# Estimates from a network trained on simulations for possibly hypothetical materials (not first-principles results)

TiB contact to GaN(10-10)
functional: ML-r2SCAN
interfacial energy γ: 0.8 J/m2

VNi2Ga contact to BeTe(001)
functional: ML-r2SCAN
interfacial energy γ: 0.9 J/m2